ML-DFT-r2SCAN predicts that Se$_{3}$RhPt$_{2}$Zn$_{2}$Na in Amm2, No. 38 has a Young's modulus E of 72 GPa.